Approximate values from a learned model for possibly hypothetical materials (not first-principles results):

We ran ML-DFT-r2SCAN on amorphous SiO2/HfO2 with an oxide layer of 75% Ta and 25% Tl (remark: a learned potential made the glass; this method failed a lab check; the HfO2 is largely crystalline) and found that its change in threshold voltage is -0.452 V.

When amorphous Si₀.₆₂P₀.₂₃B₀.₁₅O₂.₀₄ is calculated with ML-r2SCAN with HSE06's shift (remark: a learned potential made the glass; this method failed a lab check), the estimated optical band gap (Tauc) is 7.86 eV.

We ran ML-DFT-r2SCAN on the (3 1 0) Fe₃MnW₂ surface in I4/m and found that its WF is 4.31 eV.

We ran ML-r2SCAN+rVV10 with HSE06 band edges on Cu₃Au(111) in contact with BaO(110) (rock salt type) and found that its Schottky barrier to the conduction band is 1.08 eV.

When GaTa3N6 in C2 is calculated with ML-HSE06+D3, the estimated VBM–CBM gap is 2.05 eV.

We ran ML-DFT-r2SCAN on Fe and V on each other's sites in V3Fe in Pm-3n (charge: 0) and found that its site-exchange energy for two neighboring atoms is 0.79 eV.

When Lu2HfO5 in Cmcm is calculated with ML-DFT-r2SCAN, the Tr(κL)/3 of the isotopically pure material at 300 K (BTE, r2SCAN functional) is 12.2 W/m·K.

When a neutral vacancy on the Cu sublattice (V_Cu) in Cu₅Ge₂S₇ in C2 (under copper-rich conditions) is calculated with ML-DFT-r2SCAN, the formation energy is 0.97 eV.

When BaP₂Zn in C2/m is calculated with ML-DFT-HSE06, the estimated VBM–CBM gap is 0.09 eV.

When the (0 0 1) PdPt₁₄Sn₂Sr₄Ti₂ surface in P4̄2m is calculated with ML-DFT-r2SCAN, the WF is 3.62 eV.

When the crystalline TaHfN₂/a-ZrO₂ interface is calculated with ML-DFT-r2SCAN (remark: a learned potential made the glass), the rigid work of separation is 1.39 J/m².

When the TaRh₃/InAlAs₂(001) interface is calculated with ML-r2SCAN with HSE06 band edges (remark: this method failed a lab check), the Schottky barrier to the conduction band is 0.66 eV.

When the Ti₃AlC₂/Si(001) interface, with interfacial Au is calculated with ML-r2SCAN with HSE06 band edges (remark: this method failed a lab check), the Schottky barrier to the conduction band is 0.41 eV.

We ran ML-r2SCAN, quasi-harmonic to first order on Ba₃GaIn₂Sr₃ in P6̄2m and found that its average linear CTE at 300 K (r2SCAN) is 18.6 10⁻⁶/K.

When La(111) in contact with TaB(101) (CrB type) is calculated with ML-r2SCAN+rVV10 (remark: this method failed a lab check), the separation work is 3.09 J/m².

We ran ML-r2SCAN+rVV10 on a neutral Li vacancy in LiBBr4 in P-42c (Li-rich) and found that its formation energy is 4.45 eV.

When HfPt4Sn5 in P4/mmm is calculated with ML-DFT-r2SCAN, the shear modulus is 31.3 GPa.

When a substitutional Si impurity at the vanadium site (Si_V) in BiO₁₁Sr₂V₃ in P1̄ is calculated with ML-r2SCAN with HSE06 band edges (remark: further charges may be stable), the ε(-1/0) − Ev is 1.17 eV.

When Al₅PSb₄ in P2₁ is calculated with ML-r2SCAN+rVV10, the estimated VBM–CBM gap is 1.51 eV.

When InRu₆Ta₅ in P2/m is calculated with ML-DFT-r2SCAN, the plasma energy ħω_p is 3.13 eV.

We ran ML-DFT-r2SCAN on InO₄Sb in P4̄2₁m and found that its shear modulus is 87 GPa.

We ran ML-DFT-r2SCAN on CaPd₂Sc in P4/mmm and found that its plasma energy ħω_p is 5.66 eV.

When a single tantalum impurity atom in fcc Pt is calculated with ML-DFT-r2SCAN, the heat of solution with respect to the pure elemental solute is -3.84 eV.

We ran ML-HSE06 + SOC on Mg0.125Zn0.875O/In0.0625Al0.8125Ga0.125N on Cd0.25Zn0.75O(0001) (remark: this method failed a lab check) and found that its valence-band edge of Mg₀.₁₂₅Zn₀.₈₇₅O above that of In₀.₀₆₂₅Al₀.₈₁₂₅Ga₀.₁₂₅N is 0.24 eV.